Wherever a method is named below, the value is a machine-learned estimate of what it would give, not a calculation or measurement. Some random noise has been added.

The total neutral-cluster binding energy for the Sn2AsV complex in Si (Fd-3m), according to ML-estimated HSE06, is 3.4 eV.
Checked the ML-estimated HSE06 stepwise interstitial binding energy for the complex formed when a single Nb interstitial joins a vacancy with one S on neighbouring lattice sites in germanium (remark: all defects neutral) and got 2.73 eV.
In the case of a dopant-vacancy complex of composition Te2V in germanium with a single Ag interstitial attached (remark: all defects neutral), the interstitial-to-cluster binding energy from ML-estimated HSE06 is about 2.5 eV.
The ML-estimated HSE06 functional places the binding energy for the 1NN complex of one Ti atom in an interstitial position with the H_Ge substitutional defect in Ge (remark: all defects neutral) at 2.4 eV.
For the association energy (energy released on pairing, with all species neutral) of the nearest-neighbour pair of interstitial O and the Cu-on-Ge substitution in SiGe, ML-estimated HSE06 yields 0.8 eV.
With exchange and correlation described by ML-estimated HSE06, the pair stabilization energy (energy saved by combining two neutral defects into a neutral complex) for one La atom in place of a host Ge atom paired with one Mg atom in place of a host Ge atom at nearest-neighbour distance in germanium is 2.3 eV.
For Sc at an interstitial site and a single Zr atom replacing Si side by side in Si (Fd-3m), the ML-estimated HSE06 binding energy (drop in energy from two distant neutral defects to one neutral pair) is 1.3 eV.
Question: For the Mg-on-Si substitution next to the S_i defect in SiGe (F-43m) (remark: all defects neutral), what is the pairwise binding energy in ML-estimated HSE06? Answer: about 1.4 eV.
Result for vanadium at an interstitial site and the Cr-on-Si substitution on neighbouring sites in silicon, ML-estimated HSE06 level, pair dissociation energy (energy needed to split the neutral pair into isolated neutral defects): 3.06 eV.
